Values estimated by a neural network for materials that may not exist (not calculations)

* Sb(0001)/Sb2Te3 monolayer junction: ML-r2SCAN+rVV10 with HSE06 band edges (remark: this method failed a lab check) n-type Schottky barrier height -0.22 eV
* TiN(100)/SnS monolayer junction: ML-r2SCAN+rVV10 with HSE06 band edges (remark: this method failed a lab check) n-type Schottky barrier height 0.27 eV
* CuZn(110)/BiOCl monolayer junction: ML-r2SCAN+rVV10 with HSE06 band edges (remark: this method failed a lab check) n-type Schottky barrier height -0.12 eV
* Mg(10-10)/α-In2Se3 monolayer (tetrahedral In down) junction: ML-r2SCAN+rVV10 with HSE06 band edges (remark: this method failed a lab check) n-type Schottky barrier height 0.01 eV
* Al(110)/BiOBr monolayer junction: ML-r2SCAN+rVV10 with HSE06 band edges (remark: this method failed a lab check) n-type Schottky barrier height -0.51 eV
* Mo(111)/InSe monolayer junction: ML-r2SCAN+rVV10 with HSE06 band edges (remark: this method failed a lab check) n-type Schottky barrier height 1.00 eV
* monolayer TiS3 on IrTe2: ML-r2SCAN+rVV10 with HSE06 band edges (remark: this method failed a lab check) n-type Schottky barrier height 0.50 eV
* Re(0001)/antimonene monolayer junction: ML-r2SCAN+rVV10 with HSE06 band edges (remark: this method failed a lab check) n-type Schottky barrier height 0.76 eV